Machine-learning estimates, not calculations

[ML-r2SCAN+rVV10] Ia-3 Sc2O3(100) on Fm-3m CaO(100): interfacial work of separation = 1.27 J/m²